The numbers that follow are not calculations or measurements: all are machine-learned estimates of what the specified method would give. Some random noise has been added.

The value we adopt for the estimated DFT-HSE06 complex binding energy for neutral defects (isolated defects minus complex) of Co_Zr-P_O in baddeleyite (zirconium(IV) oxide) is about 3.3 eV.
Modelling Rh(111) on corundum-structured In2O3(0001) with O at 1/4 monolayer coverage trapped beneath the film (remark: this method failed a lab check: a work of adhesion's change between two substrates) with estimated r²SCAN+rVV10, one finds that the separation energy per unit area (after relaxation, impurity kept on the side that minimizes the energy) is 0.9 J/m2.
The estimated DFT-r2SCAN prediction for the separation energy per unit area (after relaxation, impurity kept on the side that minimizes the energy) of Cr(110) on Ta2C(01-12) with an amount of Ti equivalent to 1/4 ML trapped beneath the film (remark: not checked against measurements) is 4.1 J/m2.
The table lists the estimated DFT-r2SCAN separation energy per unit area (after relaxation, impurity kept on the side that minimizes the energy) for a layer of W(110) on a substrate of WSi2(110) with S at 10.6 atoms per nm² sandwiched between them (remark: not checked against measurements) as 0.7 J/m2.
Estimated energy of segregation (dopant at the optimal interface site minus dopant in the semiconductor) for substitutional As at the interface that SiGe(100) forms with VGe2 (CrSi2 type) (remark: an idealized interface) (estimated DFT-r2SCAN): -1.2 eV.
Result for substitutional Be at the junction of NbCr2 and Si(100) (remark: an idealized interface), estimated DFT-r2SCAN level, interface segregation energy (referenced to the dopant inside the semiconductor, negative if the best interface site attracts it): -1.8 eV.
With exchange and correlation described by estimated r²SCAN+rVV10, the relaxed work of adhesion for the Cu(001)/Si2N2O(010) interface after the addition of an amount of H equivalent to 1/3 ML (remark: this method failed its lab check) is about 1.11 J/m2.
For the interface between In(101) and MgF2(110) containing S at a coverage of 0.64 ML (remark: not checked against measurements), we find the estimated DFT-r2SCAN separation energy per unit area (after relaxation, impurity kept on the side that minimizes the energy) to be 0.3 J/m2.
Note that the estimated r²SCAN+rVV10 relaxed work of separation (cost per unit area of detaching the film, with the impurity on the more favourable face) for a layer of Be(0001) on a substrate of YB2(10-11) with Cl at 7.6 atoms per nm² sandwiched between them (remark: this method has passed no lab check, and failed one on pairs that react) is about 0.2 J/m2.
The predicted neutral-interstitial binding energy for vanadium at an interstitial site added to a monovacancy with two As substituted in its first shell in Ge, using estimated DFT-HSE06, is about 3.0 eV.
